Surrogate-model predictions

crystal & functional & remark & result \\
\hline
pyrochlore Gd2Ti2O7(100)/cubic MgTe2(100) junction & ML-r²SCAN+rVV10 & - & separation work 0.9 J m-2 \\
rhombohedral PtTe(0001)/cubic TiIr3(110) junction & ML-r²SCAN+rVV10 & - & separation work 2.4 J m-2 \\
cubic LaPt2(100)/fluorite-type PtIn2(111) junction & ML-r²SCAN+rVV10 & - & separation work 2 J m-2 \\
hexagonal Mg(0001)/cubic RuAl(111) junction & ML-r²SCAN+rVV10 & - & separation work 3.3 J m-2 \\
P63/mmc Cd(0001) on I41/a CaMoO4(001) & ML-r²SCAN+rVV10 & this method failed a lab check: work of separation & separation work 0.5 J m-2 \\
R-3m B(11-20) on P42/nmc ZrO2(100) & ML-r²SCAN+rVV10 & - & separation work 2.5 J m-2 \\
C2/m Hf2Te(001) on P42/mnm Ti2N(110) & ML-r²SCAN+rVV10 & - & separation work 2.3 J m-2 \\
face-centered cubic Au(111)/orthorhombic ThS2(001) junction & ML-r²SCAN+rVV10 & this method failed a lab check: work of separation & separation work 1 J m-2 \\
trigonal Ti6O(0001)/tetragonal Ta2Si(112) junction & ML-r²SCAN+rVV10 & - & separation work 4.9 J m-2 \\
TaN(10-10) (P-6m2)/tetragonal RbAgO(110) junction & ML-r²SCAN+rVV10 & this method failed a lab check: work of separation & separation work 0.5 J m-2 \\
FeSi-type PdGa(110)/cubic Ir(110) junction & ML-r²SCAN+rVV10 & - & separation work 4.7 J m-2 \\
cubic YH2(111)/rhombohedral CrBr3(0001) junction & ML-r²SCAN+rVV10 & this method failed a lab check: work of separation & separation work 0.6 J m-2 \\
hexagonal TiB2(10-12)/cubic Pd3Sn(100) junction & ML-r²SCAN+rVV10 & - & separation work 4.2 J m-2 \\
face-centered cubic Pt(111)/fcc Cu(110) junction & ML-r²SCAN+rVV10 & - & separation work 4 J m-2 \\
cubic MgAu(110)/cubic CdS(100) junction & ML-r²SCAN+rVV10 & this method failed a lab check: work of separation & separation work 1.2 J m-2 \\
P-6m2 TaN(10-10) on C2/m CuAl(11-2) & ML-r²SCAN+rVV10 & - & separation work 2.1 J m-2 \\
trigonal SiO2(10-10)/trirutile-type MgTa2O6(101) junction & ML-r²SCAN+rVV10 & - & separation work 2.3 J m-2 \\
Fm-3m Co(111) on P-4m2 CdZnTe2(001) [zincblende (100)] & ML-r²SCAN+rVV10 & this method failed a lab check: work of separation & separation work 1.3 J m-2 \\
hexagonal LaZn5(0001)/monoclinic Nb2O5(100) junction & ML-r²SCAN+rVV10 & this method failed a lab check: work of separation & separation work 1.5 J m-2 \\
RuAl(110) on Pb-ended PbTiO3(100) (tetragonal perovskite structure) & ML-r²SCAN+rVV10 & this method failed a lab check: a work of adhesion's change between two substrates & ideal work of separation (W_sep) 1.2 J m-2 \\
tetragonal CoPt(001)/monoclinic BiO2(111) junction & ML-r²SCAN+rVV10 & this method failed a lab check: work of separation & separation work 3.5 J m-2 \\
Fm-3m DyH2(110) on P4/mmm CoPt(100) & ML-r²SCAN+rVV10 & - & separation work 3.4 J m-2 \\
Pm-3n Mo3Ga(100) on P-31c Ti6O(10-10) & ML-r²SCAN+rVV10 & - & separation work 4.9 J m-2 \\
orthorhombic ZrPtGe(100)/tetragonal Ta2Si(101) junction & ML-r²SCAN+rVV10 & - & separation work 3.7 J m-2 \\